Machine-learning estimates, not calculations

When Fm-3m LaH2(110) on F-43m InSb(110) is calculated with ML-estimated r2SCAN+rVV10 (remark: this method failed a lab check: work of separation), the work of separation is 1.05 J/m².

We ran ML-estimated r2SCAN+rVV10 on Au(100) [Fm-3m]/ZrO2(001) [P42/nmc] (remark: this method failed a lab check: work of separation) and found that its work of separation is 0.65 J/m².

We ran ML-estimated r2SCAN+rVV10 on Ga2O3(100) [C2/m]/ZnCl2(010) [Pna21] and found that its work of separation is 0.62 J/m².

We ran ML-estimated r2SCAN+rVV10 on LaRu2(100) [Fd-3m]/BaTiO3(110) [P4mm] (remark: this method failed a lab check: work of separation) and found that its work of separation is 1.75 J/m².